| Compound | Space group | System | Method | Result |
|---|---|---|---|---|
| Sb2Te2Se | R-3m | - | ML-r2SCAN+rVV10 | directionally averaged lattice thermal conductivity κl at 300 K for a monoisotopic composition (Peierls–Boltzmann equation, r2SCAN) 1.75 W/mK |
| Bi2O(SO4) | C2/m | 300 K | ML-r²SCAN | phonon thermal conductivity of the isotopically pure crystal 0.96 W/mK |
| Ba2BeSbP | C2/c | 300 K | ML-r2SCAN+rVV10 | phonon thermal conductivity of the isotopically pure crystal 2.15 W/mK |
| Ba3Al2Ga6Sb2As6 | P-1 | temperature: 300 | ML-r²SCAN | directionally averaged lattice thermal conductivity κl at 300 K for a monoisotopic composition (Peierls–Boltzmann equation, r2SCAN) 2.09 W/mK |
| Cd3Mg2TeSe4 | Imm2 | 300 K | ML-r2SCAN+rVV10 | phonon thermal conductivity of the isotopically pure crystal 3.5 W/mK |
| Tl2SeCl6 | Fm-3m | 300 K | ML-r2SCAN+rVV10 | phonon thermal conductivity of the isotopically pure crystal 0.53 W/mK |
| YZn4GaCu2Se8 | P-1 | - | ML-r²SCAN | directionally averaged lattice thermal conductivity κl at 300 K for a monoisotopic composition (Peierls–Boltzmann equation, r2SCAN) 2.20 W/mK |
| Sn3Al3TaSi2O14 | P321 | - | ML-r²SCAN | directionally averaged lattice thermal conductivity κl at 300 K for a monoisotopic composition (Peierls–Boltzmann equation, r2SCAN) 1.51 W/mK |
| CsCuPS4 | I4/mcm | 300 K | ML-r²SCAN | phonon thermal conductivity of the isotopically pure crystal 1.15 W/mK |
| RhAsPo | P213 | 300 K | ML-r²SCAN | phonon thermal conductivity of the isotopically pure crystal 15.3 W/mK |
| NaAl2AsSe2 | I-4m2 | - | ML-r2SCAN+rVV10 | directionally averaged lattice thermal conductivity κl at 300 K for a monoisotopic composition (Peierls–Boltzmann equation, r2SCAN) 6.9 W/mK |
| AlCd4AgSe4S4 | Pmn21 | temperature: 300 | ML-r2SCAN+rVV10 | directionally averaged lattice thermal conductivity κl at 300 K for a monoisotopic composition (Peierls–Boltzmann equation, r2SCAN) 0.96 W/mK |